Surrogate-model predictions

Im-3m W(110) on I-42d AgAlS2(103)
functional: ML-predicted r²SCAN+rVV10
remark: this method failed a lab check: work of separation
work of separation W_sep: 2.39 J/m^2